Surrogate-model predictions

ML-predicted HSE06 hybrid DFT gives Sc replacing Zr next to Sn replacing Zr in baddeleyite (ZrO2) (remark: shallow levels aren't counted) a transition level above valence band (-1/-3) of 4.33 eV.

ML-predicted r2SCAN meta-GGA predicts that Au migration by the interstitial mechanism in Ga2O3 (C2/m) (β-phase, charge +3) has a migration barrier of 1.07 eV.

estimated HSE06 hybrid DFT predicts that Mg on C's site next to interstitial F in 4H-SiC (P63mc) has a binding energy (positive if they attract) (between neutral defects) of 3.18 eV.

ML-HSE06 hybrid DFT predicts that Na on Al's site next to interstitial H in wurtzite AlN (P63mc) has a binding energy (positive if they attract) (Na_Al(-2) + H_i(-1) → Na_Al–H_i(-3)) of -0.74 eV.

ML-estimated HSE06 hybrid DFT gives a vacancy on the Hf sublattice next to an interstitial Ni atom in ferroelectric orthorhombic HfO2 (remark: shallow levels aren't counted) a transition level above valence band (0/-1) of 1.92 eV.

ML-HSE06 hybrid DFT predicts that Fe replacing Al next to Ti replacing Al in α-Al2O3 (R-3c, rhombohedral) (remark: shallow levels aren't counted) has a transition level above valence band (+1/0) of 3.55 eV.

ML-estimated HSE06 hybrid DFT gives F replacing O next to Nb replacing Si in low quartz (SiO2) (remark: shallow levels aren't counted) a transition level above valence band (-1/-2) of 7.04 eV.

ML-predicted HSE06 hybrid DFT predicts that Si on W's site next to Ta on W's site in 2H-WSe2 (P63/mmc) (remark: shallow levels aren't counted) has a transition level above valence band (-2/-3) of 1.24 eV.

estimated HSE06 hybrid DFT gives S replacing O next to an interstitial Mn atom in wurtzite ZnO (remark: shallow levels aren't counted) a transition level below conduction band (+3/+2) of 1.89 eV.

surrogate HSE06 hybrid DFT gives Ge on Ce's site next to Hf on Ce's site in ceria (CeO2) (Fm-3m) a binding energy (positive if they attract) (Ge_Ce(-2) + Hf_Ce(0) → Ge_Ce–Hf_Ce(-2)) of 0.18 eV.

ML-HSE06 hybrid DFT predicts that vacancy-assisted diffusion of substitutional C on N sites in Si2N2O (Cmc21, orthorhombic) (orthorhombic, charge state +2) has a migration barrier of 3.96 eV.

estimated HSE06 hybrid DFT gives C replacing Ga next to an interstitial Cu atom in wurtzite GaN (P63mc, hexagonal) a binding energy (positive if they attract) (between neutral defects) of 2.98 eV.

surrogate HSE06 hybrid DFT predicts that Al replacing Ti next to an interstitial F atom in rutile TiO2 has a binding energy (positive if they attract) (Al_Ti(-1) + F_i(-1) → Al_Ti–F_i(-2)) of 0.05 eV.

ML-estimated HSE06 hybrid DFT gives vanadium (V, which isn't a vacancy) on Si's site next to interstitial H in diamond cubic Si (Fd-3m) a binding energy (positive if they attract) (vanadium_Si(0) + H_i(0) → vanadium_Si–H_i(0)) of 1.46 eV.

ML-HSE06 hybrid DFT predicts that N replacing As next to Sc replacing Ga in ZB GaAs has a binding energy (positive if they attract) (between neutral defects) of 0.54 eV.

ML-predicted HSE06 hybrid DFT gives Te migration by the vacancy mechanism in C (Fd-3m) (diamond-cubic, on C's site, paired with a vacancy of C, charge -2) a migration barrier of 10.07 eV.